Learned estimates of DFT results for materials that may not exist (not first-principles results):

ML-r²SCAN+rVV10 run on orthorhombic SrZrO3(010) with a SrNbO3(100) overlayer finished: interface dipole = 0.73 eV